Machine-learning estimates, not calculations

ML-HSE06 run on o-HfO2 (Pca21, No. 29), (Li_{i}–Sc_{Hf}) defect complex (remark: shallow levels aren't counted) finished: trap level E_t − E_v (0/2-) = 5.71 eV
ML-predicted HSE06 run on beta-SiC, (V_{Si}–In_{Si}) defect complex finished: E_bind for In_{Si}⁰ + V_{Si}⁰ → (In_{Si}–V_{Si})⁰ (> 0 is attractive) = 0.85 eV